Estimated by a model fitted to DFT

Within ML-HSE06 hybrid DFT, a Fe dopant on a Hf site adjacent to a Li dopant on a Hf site (FeHf–LiHf) in o-hafnium oxide in Pca2₁, orthorhombic is found to have a binding energy of the complex for (Fe(Hf)–Li(Hf)) (q = +1) from Fe(Hf) (q = +1) + Li(Hf) (q = 0) (isolated defects minus complex) of 0.59 eV.